Pd₂CoTa [#38] by ML-r²SCAN => DOS(EF) (with SOC) 0.323 per eV per atom
TlPdUSe3 [Cmcm] by ML-r2SCAN+rVV10 => DOS(EF) (with SOC) 0.473 per eV per atom
GaPtRhMn [#119] by ML-r²SCAN => DOS(EF) (with SOC) 0.165 per eV per atom
La₄GeAs₂Te [#10] by ML-r2SCAN+rVV10 => DOS(EF) (with SOC) 0.144 per eV per atom
Ag3BiTe4 [Pmn21] by ML-r2SCAN+rVV10 => DOS(EF) (with SOC) 0.540 per eV per atom
AlPtMg₂Sr [#107] by ML-r²SCAN => DOS(EF) (with SOC) 0.557 per eV per atom
In₄Hf₈YCa₂₈Sr₇ [#148] by ML-r²SCAN => DOS(EF) (with SOC) 0.66 per eV per atom
Sc2Cu2Sn3 [Cmcm] by ML-r²SCAN => DOS(EF) (with SOC) 0.290 per eV per atom
Bi3Te2Se2 [C2/m] by ML-r2SCAN+rVV10 => DOS(EF) (with SOC) 0.406 per eV per atom
In₈IrY₂ [#123] by ML-r²SCAN => DOS(EF) (with SOC) 0.350 per eV per atom
AuRu₂Li₃ [#123] by ML-r²SCAN => DOS(EF) (with SOC) 0.440 per eV per atom
Bi₄AlSr [#63] by ML-r2SCAN+rVV10 => DOS(EF) (with SOC) 0.486 per eV per atom